Rough figures, taken from calculations and perturbed at random.

The short answer is that the approximate PBE0 metastable transition level above valence band (-5/-6) for the (Ge_Zr + v_Zr) complex in m-zirconium(IV) oxide (remark: Ge_Zr–v_Zr(-6) may not be converged) is 4.40 eV.
If you need the metastable transition level above valence band (0/-1) for Ge on Si's site next to P on Si's site in beta-Si3N4 (P63/m), approximate r2SCAN gives 1.88 eV.
The approximate HSE06 result for the metastable transition level above valence band (+1/0) of the (C_Si + Cu_i) complex in diamond cubic elemental silicon (Fd-3m) (remark: C_Si–Cu_i(0) is lower with its parts further apart) is 0.55 eV.
Method: approximate r2SCAN; property: metastable transition level above valence band (0/-1); structure: the (v_Ga + H_i) complex in beta-gallium sesquioxide (remark: v_Ga–H_i can rearrange into a lower defect); value: 0.88 eV.
Note that the approximate HSE06 metastable transition level above valence band (+2/+1) for the (C_O + Cl_O) complex in beta-gallium sesquioxide (C2/m) is 1.39 eV.
System: N on O's site next to interstitial H in rhombohedral LaAlO3 (R-3c) (remark: the host may rearrange around N_O–H_i(+2)); functional: approximate HSE06; metastable transition level above valence band (+3/+2): 1.18 eV.
For the metastable transition level above valence band (+2/+1) for the (C_O + Ga_Al) complex in α-aluminum(III) oxide, the approximate r2SCAN value is about 1.43 eV.
For the metastable transition level above valence band (-1/-2) of the (C_O + Si_Hf) complex in hafnium(IV) oxide (Pca2_1), approximate PBE0 yields 3.6 eV.
The table lists the approximate HSE06 metastable transition level above valence band (-1/-2) for the (N_O + H_i) complex in cubic scandium sesquioxide as about 3.71 eV.
With exchange and correlation described by approximate r2SCAN, the metastable transition level above valence band (+1/0) for the (As_Si + Hf_Si) complex in quartz (silicon(IV) oxide) (P3_221) is about 3.71 eV.
If you need the metastable transition level above valence band (+1/0) for the (In_Ga + v_As) complex in ZB gallium monoarsenide, approximate HSE06 gives about 0.82 eV.
Estimated metastable transition level above valence band (+2/+1) for the (O_i + O_i) complex in indium gallium zinc oxide (P2/m, ordered alloy structure) (approximate HSE06): about 1.21 eV.
